Machine-learning estimates for materials that may not exist (not first-principles results).

We ran ML-DFT-r2SCAN on a-Hf0.75Nb0.13Al0.12O2.005 (remark: a learned potential made the glass) and found that its static relative permittivity is 18.7.

We ran ML-r2SCAN+rVV10 with HSE06 band edges on Sb at the Te position in magnesium cadmium telluride (MgCd7Te8) (F-43m, No. 216) (at the allowed chemical potentials that minimize its formation energy) (remark: further charges may be stable) and found that its formation energy for EF in the middle of the band gap is 0.68 eV.

We ran ML-DFT-r2SCAN on PdGa5 on AlSb(001) and found that its interface energy per unit area is 0.36 J m-2.

When a Nb(110) contact to monolayer arsenene is calculated with ML-r2SCAN+rVV10 with HSE06 band edges (remark: this method failed a lab check), the n-type SBH is 0.86 eV.

We ran ML-r2SCAN+rVV10 on uranium gallium silver chloride (U2Ga3Ag4Cl13) (C2/m, No. 12) and found that its hole effective mass mh* is 13.7 m_0.

When Ag2MgSiO4 (Pc, No. 7) is calculated with an ML model of a calculation of effective masses (r2SCAN on HSE06's structure, without spin-orbit coupling), the direction-averaged hole mass is 6.1 m_0.

When a Ta(110) contact to monolayer TiS3 is calculated with ML-r2SCAN+rVV10 with HSE06 band edges (remark: this method failed a lab check), the n-type SBH is -0.05 eV.

When intermetallic Y3Mg3NiAu2 (P-62m, No. 189) is calculated with ML-DFT-r2SCAN, the bulk modulus B is 74 GPa.

We ran ML-r2SCAN+rVV10 on a (102) slab of intermetallic CsInBi2Pt2 (Amm2, No. 38) and found that its workfunction is 3.46 eV.

When a-Al0.42Si0.39Ta0.19O1.885 is calculated with ML-r2SCAN+rVV10 (remark: a learned potential made the glass), the volumetric mass density is 3.74 g/cm³.

We ran ML-DFT-r2SCAN on an amorphous SiO2/HfO2 gate stack with 75% Ca–25% Ag oxide dipole layer (remark: a learned potential made the glass; this method failed a lab check; the HfO2 is largely crystalline) and found that its gate threshold voltage shift is -1.034 V.

We ran ML-DFT-r2SCAN on arsenic in iridium at 550 K and found that its segregation free energy at grain boundaries (ΔF_seg) is -1.14 eV.

We ran ML-DFT-r2SCAN on a (010) slab of Ag2MoSeS2 (Imm2, No. 44) and found that its surface energy per unit area is 0.22 J m-2.

We ran ML-r2SCAN+rVV10 on the (001) surface of BaSrCaWO6 (Cm) and found that its surface energy per unit area is 1.27 J m-2.

We ran ML-r2SCAN+rVV10 with HSE06 band edges on a ZrSiS contact to monolayer SnO (remark: this method failed a lab check) and found that its n-type SBH is 2.55 eV.

We ran ML-r2SCAN+rVV10 with HSE06 band edges on RuAl(110) on SiO2(0001) (quartz structure) and found that its n-type SBH is 2.49 eV.

When bismuthyl nitrate (Ibca, No. 73) is calculated with ML-DFT-HSE06, the estimated Eg is 3.91 eV.

We ran ML-DFT-r2SCAN on the MgZn/a-HfO2 interface, with 7 O/nm² at the interface (remark: a learned potential made the glass) and found that its unrelaxed work of separation is 3.80 J m-2.

When the (100) surface of MgSiO2(OH)2 (C2/m) is calculated with ML-r2SCAN+rVV10, the IP is 6.76 eV.

We ran ML-r2SCAN+U on a neutral O vacancy in barium aluminum molybdenum oxide (Ba4AlMoO8) (Cmmm, No. 65) (O-rich limit) and found that its defect formation enthalpy ΔHf is 4.93 eV.

We ran ML-DFT-r2SCAN on W2CoMn3 (P21/m) and found that its bulk modulus B is 173 GPa.

We ran ML-r2SCAN+rVV10 with HSE06 band edges on monolayer TiS3 on Ga(010) (remark: this method failed a lab check) and found that its n-type SBH is 0.18 eV.

When sodium in rhodium at 500 K is calculated with ML-DFT-r2SCAN, the segregation free energy at grain boundaries (ΔF_seg) is -0.77 eV.

We ran ML-r2SCAN+rVV10 on C26H12N4S2 (P-1) and found that its hole effective mass mh* is 3.7 m_0.